Estimated by a model fitted to DFT

ML-estimated r2SCAN+rVV10 predicts that tetragonal Na₂HgO₂ (001) covered by cubic NbO (100) (remark: this method failed a lab check: work of separation) has an interfacial work of separation of 3.6 J/m².
ML-estimated r2SCAN+rVV10 gives antiperovskite Ti₃AlN (110) covered by B2 TiRe (100) an interfacial work of separation of 5.8 J/m².
ML-estimated r2SCAN+rVV10 gives K(110) on Ti-ended Ti2GaC(0001) (211 MAX structure) (remark: this method has passed no lab check, and failed one on pairs that react) an interfacial work of separation of 0.9 J/m².
ML-estimated r2SCAN+rVV10 predicts that fcc Au (111) covered by cubic DyH₂ (110) has an interfacial work of separation of 2.2 J/m².
ML-estimated r2SCAN+rVV10 gives rhombohedral CaCN₂ (01-12) covered by D022 NbGa₃ (112) (remark: this method failed a lab check: work of separation) an interfacial work of separation of 0.8 J/m².
ML-estimated r2SCAN+rVV10 gives tetragonal ZnP₂ (001) covered by orthorhombic Nb₃B₄ (001) (remark: this method failed a lab check: work of separation) an interfacial work of separation of 2.1 J/m².
ML-estimated r2SCAN+rVV10 gives tetragonal FePd (101) covered by orthorhombic Pd₃S (001) an interfacial work of separation of 2.7 J/m².
ML-estimated r2SCAN+rVV10 predicts that tetragonal MgSiAs₂ (110) covered by trigonal Ta₂C (0001) (remark: this method failed a lab check: work of separation) has an interfacial work of separation of 3 J/m².
ML-estimated r2SCAN+rVV10 gives trigonal ZrS₂ (0001) covered by rhombohedral As (0001) (remark: this method failed a lab check: work of separation) an interfacial work of separation of 0.4 J/m².
ML-estimated r2SCAN+rVV10 predicts that Fm-3m Al(110) on F-43m CuBr(110) (remark: this method failed a lab check: work of separation) has an interfacial work of separation of 1 J/m².
ML-estimated r2SCAN+rVV10 gives Pm-3n V3Sb(110) on R-3c AlF3(11-20) (remark: this method failed a lab check: work of separation) an interfacial work of separation of 1.2 J/m².
ML-estimated r2SCAN+rVV10 gives P63mc MoN(11-20) on P63mc ZnO(11-20) (remark: this method failed a lab check: work of separation) an interfacial work of separation of 2.4 J/m².
ML-estimated r2SCAN+rVV10 predicts that trigonal HfSe₂ (0001) covered by cubic NdB₆ (111) (remark: this method failed a lab check: work of separation) has an interfacial work of separation of 0.5 J/m².
ML-estimated r2SCAN+rVV10 gives I4/mmm NbGa3(112) on P63/mmc AlTi4N3(0001) an interfacial work of separation of 4.1 J/m².
ML-estimated r2SCAN+rVV10 gives tetragonal BaTe₂ (112) covered by cubic V₃Si (100) (remark: this method failed a lab check: work of separation) an interfacial work of separation of 2.1 J/m².
ML-estimated r2SCAN+rVV10 gives orthorhombic Pt₂Ge₃ (201) covered by cubic YZn (110) an interfacial work of separation of 2.8 J/m².
ML-estimated r2SCAN+rVV10 gives CdSb-type ZnAs (001) covered by cubic Cu₃VS₄ (100) an interfacial work of separation of 0.7 J/m².
ML-estimated r2SCAN+rVV10 gives α-BiTaO₄ (100) covered by rhombohedral CaPdF₆ (01-12) an interfacial work of separation of 0.9 J/m².
ML-estimated r2SCAN+rVV10 gives P42/mnm IrO2(100) on I-42m Cu2HgSiTe4(001) (remark: this method failed a lab check: work of separation) an interfacial work of separation of 1.4 J/m².
ML-estimated r2SCAN+rVV10 predicts that cubic ScAl₃ (100) covered by cubic Ca (110) has an interfacial work of separation of 1.7 J/m².
ML-estimated r2SCAN+rVV10 predicts that tetragonal Ni₂B (101) covered by tetragonal YSi₂ (101) has an interfacial work of separation of 4 J/m².
ML-estimated r2SCAN+rVV10 gives hexagonal GaN (10-10) covered by cubic K₂Pt (111) an interfacial work of separation of 0.8 J/m².
ML-estimated r2SCAN+rVV10 gives cubic ScS (100) covered by pyrochlore Bi₂Ru₂O₇ (100) an interfacial work of separation of 2 J/m².
ML-estimated r2SCAN+rVV10 gives tetragonal LaOF (001) covered by cubic Rb₂PbCl₆ (110) an interfacial work of separation of 0.7 J/m².